| compound | space group | system | functional | remark | E_vac − E_VBM [eV] |
|---|---|---|---|---|---|
| Ca2VN3 | Cmce | (001) surface, from the bulk band edges | ML-DFT-HSE06 | - | 5.26 |
| Fr6SCl4 | P4/mnc, #128 | (001)-oriented surface, from the bulk band edges | ML-r2SCAN+rVV10 | - | 2.86 |
| In2CuGeO6 | P1, #1 | (01-1)-oriented surface, from the bulk band edges | ML-DFT-r2SCAN | - | 6.39 |
| NiZnCl4 | P2_1/c, #14 | (100)-oriented surface, from the bulk band edges | ML-DFT-HSE06 | - | 8.36 |
| SnTi2O6 | C2/m, #12 | (11-1)-oriented surface, from the bulk band edges | ML-r2SCAN+U | - | 7.89 |
| MnK2SiS4 | Pmn2_1, #31 | (100)-oriented surface, from the bulk band edges | ML-DFT-HSE06 | - | 5.60 |
| RbLaSiTe4 | Cm | (010) surface, from the bulk band edges | ML-DFT-r2SCAN | - | 5.16 |
| ZnFeGeO4 | Pmna | (010) surface, from the bulk band edges | ML-DFT-HSE06 | - | 5.74 |
| Co2KSe3 | P2_1/m, #11 | (201)-oriented surface, from the bulk band edges | ML-DFT-HSE06 | - | 5.12 |
| Na2TbCuBiCl9 | Pnma | (11-3) surface, from the bulk band edges | ML-r2SCAN+rVV10 | 4f levels left out | 5.69 |
| AgMnP2O8 | C2/m, #12 | (10-1)-oriented surface, from the bulk band edges | ML-DFT-r2SCAN | - | 7.95 |
| KLuMnS3 | Cmcm | (101) surface, from the bulk band edges | ML-DFT-r2SCAN | - | 4.92 |
| Pb4Re4BrCl3O16 | P1, #1 | (011)-oriented surface, from the bulk band edges | ML-DFT-r2SCAN | - | 7.19 |
| CsH26C17S3N11O13 | P-1, #2 | (101)-oriented surface, from the bulk band edges | ML-DFT-HSE06 | - | 6.98 |
| CaGeAs2O8 | C2/m, #12 | (11-2)-oriented surface, from the bulk band edges | ML-DFT-r2SCAN | - | 8.20 |
| LuAlO3 | Pnma, #62 | (001)-oriented surface, from the bulk band edges | ML-DFT-r2SCAN | - | 6.49 |